Estimates, from a fitted model

For each compound: ML-estimated highest phonon frequency [cm⁻¹]; ML-estimated Debye temperature [K]; ML-estimated mean atomic volume [Å³]; ML-estimated shear modulus [GPa]
MgP₂O₆ | 1255, 616, 11.58, 52
KCoSe₂O₈ | 933, 306, 14.42, 21.5